The numbers that follow are not calculations or measurements: all are machine-learned estimates of what the specified method would give. Some random noise has been added.

As for a C–Pt defect pair (C$_{\mathrm{Si}}$–Pt$_{\mathrm{i}}$) in diamond cubic silicon, the binding energy (positive if they attract) (between neutral defects) with ML-HSE06 hybrid DFT comes out at 0.33 eV.
When Zr on Ti's site next to interstitial Mo in anatase TiO2 (I41/amd) is treated with ML-HSE06 hybrid DFT, the pair binding energy (> 0 is attractive) for neutral defects is 0.62 eV.
For AgMg(110) bonded to ZnTiO3(0001) with 7.9 atoms of hydrogen per square nanometre in between (remark: this method failed a lab check: a work of adhesion's change between two substrates), we find the ML-r2SCAN+rVV10 separation energy per unit area (after relaxation, impurity kept on the side that minimizes the energy) to be 1.5 J/m².
If you need the binding energy (positive if they attract) (between neutral defects) for the Ni–Sr complex (Niᵢ–Sr_Ge) in α-Ge, ML-HSE06 hybrid DFT gives 2.0 eV.
The ML-HSE06 hybrid DFT functional places the complex binding energy (neutral pair from neutral constituents, > 0 is attractive) for the (Bi_{Si}–Pd_{i}) defect complex in hafnon (HfSiO4) at 2.0 eV.
With the ML-r2SCAN+rVV10 functional, the work of separation after relaxation for the W(110)/Nb2C(0001) junction incorporating 8.3 atoms of nitrogen per square nanometre (remark: this method has passed no lab check, and failed one on pairs that react) works out to about 3.8 J/m².
ML-r2SCAN meta-GGA puts the dopant segregation energy (positive if the dopant prefers the semiconductor interior to every interface site) for nitrogen at a site normally held by Si at the plane of contact between TaB2 and SiGe(110) (remark: an idealized interface) at about -2.4 eV.
The ML-HSE06 hybrid DFT data give the interstitial-to-cluster binding energy for diamond cubic silicon containing an extra zirconium atom between lattice sites attached to a dopant-vacancy complex of composition Bi2V (remark: all defects neutral) as about 1.8 eV.
The short answer is that the ML-HSE06 hybrid DFT E_bind (neutral defects, energy released on pairing) for a phosphorus substitutional on germanium adjacent to a cadmium substitutional on silicon in zincblende SiGe (F-43m, long-range-ordered alloy) is about 1.7 eV.
Property: best-site segregation energy (interface minus semiconductor interior); system: substitutional carbon at the junction of Ni3Si and SiGe(001) (remark: an idealized interface); ML-r2SCAN meta-GGA value: -0.7 eV.
For an interstitial molybdenum atom added to a monovacancy with three C substituted in its first shell in Ge, the interstitial detachment energy (cost of moving the added interstitial far from the cluster, all species neutral) expected from ML-HSE06 hybrid DFT is 4.8 eV.
Q: What is the ML-r2SCAN+rVV10 work of separation after relaxation for the Pt3Sn(111)-on-V-ended VB2(0001) interface carrying oxygen at a dose of 7.0e14 cm^-2 (remark: this method has passed no lab check, and failed one on pairs that react)? A: about 1.5 J/m².
Note that the ML-r2SCAN meta-GGA interfacial segregation energy for the Cr_i defect at the Sn/Si(110) interface (remark: an idealized interface) is -1.5 eV.
Entry for Tl(0001) on Pd2Si(0001) with 1.4e15 atoms/cm² of aluminum trapped beneath the film (remark: not checked against measurements): ML-r2SCAN meta-GGA work of separation = 0.89 J/m².
